{"compound": "amorphous Zn49Ge28Co23 oxide", "method": "ML-r2SCAN with HSE06's shift", "remark": "a learned potential made the glass; this method failed a lab check", "estimated Tauc gap [eV]": 3.29}